Estimated by a model fitted to DFT

ThGe (100) (Fm3̄m) on top of ZnSb₂O₆ (100) (P4₂/mnm)
functional: surrogate r2SCAN+rVV10
remark: this method failed a lab check: work of separation
work of separation: 2.9 J m-2

Hf₃Te₂ (001) (I4/mmm) on top of NaHF₂ (011̄2) (R3̄m)
functional: surrogate r2SCAN+rVV10
remark: this method failed a lab check: work of separation
work of separation: 0.2 J m-2

MgCu₂ (111) (Fd3̄m) on top of TbZn (100) (Pm3̄m)
functional: surrogate r2SCAN+rVV10
work of separation: 2.9 J m-2

NiGe (001) (Pnma) on top of Sb (0001) (R3̄m)
functional: surrogate r2SCAN+rVV10
work of separation: 0.9 J m-2

TaS₂ (0001) (P6₃/mmc) on top of WS₂ (0001) (P6₃/mmc)
functional: surrogate r2SCAN+rVV10
remark: this method failed a lab check: work of separation
work of separation: 0.4 J m-2

P-6m2 NbN(10-11) on R-3m CdCN2(11-20)
functional: surrogate r2SCAN+rVV10
remark: this method failed a lab check: work of separation
work of separation: 2.3 J m-2

P6/mmm HfB2(0001) on R-3m KLaO2(10-14)
functional: surrogate r2SCAN+rVV10
remark: this method failed a lab check: work of separation
work of separation: 1 J m-2

P6422 TaSi2(0001) on Pbam Y4C5(010)
functional: surrogate r2SCAN+rVV10
work of separation: 3.2 J m-2

MnPd (101) (P4/mmm) on top of La₂O₂Se (0001) (P3̄m1)
functional: surrogate r2SCAN+rVV10
remark: this method failed a lab check: work of separation
work of separation: 1.3 J m-2

V₃B₄ (001) (Immm) on top of BaHCl (001) (P4/nmm)
functional: surrogate r2SCAN+rVV10
remark: this method failed a lab check: work of separation
work of separation: 0.7 J m-2

Cr₃Si (111) (Pm3̄n) on top of CdZnTe₂ (100) (P4̄m2) [zincblende (110)]
functional: surrogate r2SCAN+rVV10
remark: this method failed a lab check: work of separation
work of separation: 2 J m-2

Rh (111) coating on WSi₂ (110)
functional: surrogate r2SCAN+rVV10
remark: this method has passed no lab check, and failed one on pairs that react
work of separation: 4.9 J m-2

Ca₂V₂O₇ (001) (P1̄) on top of LuTaO₄ (010) (P2/c)
functional: surrogate r2SCAN+rVV10
work of separation: 0.8 J m-2

RuAl (100) (Pm3̄m) on top of Zr (101̄1) (P6₃/mmc)
functional: surrogate r2SCAN+rVV10
work of separation: 6.1 J m-2

Im-3m K(110) on Pnnm NiSb2(101)
functional: surrogate r2SCAN+rVV10
work of separation: 1.1 J m-2

LaZn₅ (112̄1) (P6/mmm) on top of MgF₂ (110) (P4₂/mnm)
functional: surrogate r2SCAN+rVV10
remark: this method failed a lab check: work of separation
work of separation: 0.7 J m-2